Cs₂TiI₂Br₄ (I4/mmm, no. 139) by ML-r2SCAN+rVV10 => estimated bandgap energy 1.39 eV
Y₆MgNi₂ (Immm, no. 71) by ML-r²SCAN => ρ(300 K) 231 micro-ohm cm
La₃Hf in contact with a-HfO₂ by ML-r²SCAN (remark: a learned potential made the glass) => unrelaxed interfacial separation energy per unit area 3.17 J/m2
Ba3Ga2O6 (R-3) by ML-HSE06 => estimated bandgap energy 4.58 eV